# Approximate values from a learned model for materials that may not exist (not simulated directly)

ML-r2SCAN meta-GGA run on ordered TiSb₀.₅P₀.₅ (P6₃/mmc) finished: enthalpy of formation = -1.02 eV/atom
an ML model of the study of a defect (r2SCAN, against HSE06's band edges) run on cadmium sulfide CdS (F4̄3m), H interstitial defect (remark: further charges may be stable) finished: energy of formation of the defect with the Fermi energy at the gap centre, in the growth limit that favours it = 1.17 eV
ML-HSE06 with spin-orbit coupling where it matters, over all directions run on indium scandium oxide InSc₃O₆ (Ia3̄), carriers: electrons finished: electron effective mass = 0.53 m_e
ML-r2SCAN+rVV10 with HSE06 band edges run on Ti₃C₂Cl₂ contact to ZrS₂ monolayer (remark: this method failed a lab check) finished: φBn = 0.25 eV
ML-HSE06 hybrid DFT run on rubidium nickel fluoride RbNiF₃ (R3̄m), (011̄2) surface, from the bulk band edges finished: ionisation energy = 7.18 eV
ML-r2SCAN meta-GGA run on Sr3Ga3N5 (P-1) finished: static relative permittivity = 17.0
ML-r2SCAN+rVV10 run on CdScAsSe (P3̄) finished: modulus of rigidity (G) = 25.8 GPa
ML-DD-RSH-CAM with spin-orbit coupling run on sodium rhenium selenide NaReSe₄ (I4₁/a) finished: estimated bandgap energy = 1.60 eV
ML-PBEsol + SOC run on nickel zinc silicide Ni₂ZnSi₂ (P3̄m1) finished: ρ(300 K) = 8.4 μΩ-cm
ML-r2SCAN meta-GGA run on yttrium zirconium oxide Y₂Zr₂O₇ (Cmc2₁), (010) surface, from the bulk band edges finished: ionisation energy = 7.04 eV
ML-r2SCAN meta-GGA run on Mg3ZnO4 (Pmn21), (010) surface, from the bulk band edges finished: ionisation energy = 6.33 eV
ML-r2SCAN meta-GGA run on LaSi contact on 6H-SiC(0001) finished: interface energy per unit area = 1.82 J m-2
ML-r2SCAN meta-GGA run on BaHAsO₄·H₂O (Pbca) finished: estimated bandgap energy = 5.02 eV
ML-HSE06 hybrid DFT run on SrAlGeO₆B (R3̄) finished: estimated bandgap energy = 6.20 eV
ML-r2SCAN+rVV10 run on (112̄3)-oriented ordered MgTe₀.₈S₀.₂ surface (R3m) finished: γ_surf = 0.58 J m-2
ML-r2SCAN on a learned potential's paths run on C₂H₈Cl₂MnN₄O₂ (Iba2), O vacancy (V_O) diffusion, ion charge: -2, path: the easiest finished: migration energy barrier = 0.91 eV
ML-r2SCAN+U run on CoMn2SiO4 (Cm), at 300 K finished: lattice contribution to thermal conductivity in the isotopically pure limit = 3.3 W/(m·K)
ML-r2SCAN meta-GGA run on Ti4MnInZn2 (P4/mmm), (100) surface finished: vacuum work function = 4.21 eV
an ML model of a dielectric-dependent hybrid + SOC run on interface of PbTi₀.₅Hf₀.₅O₃ with CaHf₀.₂₅Zr₀.₇₅O₃, strained to SrZr₀.₂₅Sn₀.₇₅O₃ (001) (remark: this method failed a lab check) finished: valence band lineup (first layer measured from the second layer) = 1.28 eV
ML-r2SCAN+rVV10 run on cubic Na₂S(110)/orthorhombic FeSe₂(001) interface (remark: this method failed a lab check) finished: work of separation W_sep = 0.76 J m-2
ML-r2SCAN meta-GGA run on largely disordered CrSb/ZrO₂ gate stack (remark: a learned potential made the glass) finished: work per unit area to separate the interface without relaxation = 0.84 J m-2
ML-r2SCAN+rVV10 run on non-crystalline (TeO₂)₀.₆₉₃(Y₂O₃)₀.₃₀₇ (remark: a learned potential made the glass) finished: gravimetric density = 5.35 g/cm^3
ML-r2SCAN meta-GGA run on calcium copper oxide CaCu₃O₂ (C2/m) finished: enthalpy of formation = -1.23 eV/atom
ML-r2SCAN meta-GGA run on lithium thallium telluride LiTlTe₂ (I4/mcm) finished: ε_elec from r2SCAN = 11.5
ML-HSE06 hybrid DFT run on non-crystalline (SiO₂)₀.₇₉₈(Al₂O₃)₀.₁₅₆(MgO)₀.₀₄₆ (remark: a learned potential made the glass) finished: estimated band gap including tail states = 5.88 eV
ML-HSE06 hybrid DFT run on (010)-oriented ordered Ba₀.₇₅Ca₀.₂₅Te surface (Cmmm), from the bulk band edges finished: ionisation energy = 4.69 eV
ML-r2SCAN+rVV10 with HSE06 band edges run on cubic V(110) on top of trigonal BaMg₂As₂(0001) (remark: this method failed a lab check) finished: φBn = 0.09 eV
ML-r2SCAN meta-GGA run on InZn₃PSe₃ (Pmm2), temperature: 300 finished: average LTC at 300 K excluding isotope scattering, from r2SCAN Boltzmann transport calculations = 12.9 W/(m·K)
ML-r2SCAN meta-GGA run on strontium palladium oxide SrPdO₃ (R3̄c) finished: hole effective mass mp* = 1.76 m_e
ML-r2SCAN+rVV10 run on yttrium aluminum indium nitride Y₃Al₂₂In₁₁N₃₆ (Pmc2₁) finished: hole effective mass mp* = 2.34 m_e
ML-r2SCAN with HSE06 band edges run on Mg3SeO6 (R-3), O vacancy (remark: further charges may be stable) finished: trap level Et − Ev (+/0) = 2.50 eV
ML-r2SCAN meta-GGA run on Rh₃Pb₂Sn intermetallic (P6/mmm), (101̄1) surface finished: γ_surf = 1.10 J m-2